Machine-learning estimates, not calculations

Formula & Method & Remark & Ideal work of separation [J m⁻²] \\
\hline
La(001) on AlPO$_4$(10$\bar{1}$2) & ML-r²SCAN+rVV10 & this method failed a lab check: a work of adhesion's change between two substrates & 1.3 \\
P63/mmc BN(0001) on P63/mmc BaAgSb(0001) & ML-r²SCAN+rVV10 & - & 0.3 \\
R32 Ni3Se2(10-11) on P-6m2 MoC(10-11) & ML-r²SCAN+rVV10 & - & 2.3 \\
Nb$_4$N$_5$(100)/MgAg(100) interface & ML-r²SCAN+rVV10 & - & 2.2 \\